Estimates for ideal, clean interfaces

1. Fm3̄m LiI(110) with a Pm3̄m NdCd(110) overlayer: surrogate r²SCAN+rVV10 (remark: this method failed a lab check: work of separation) separation work 0.54 J m⁻²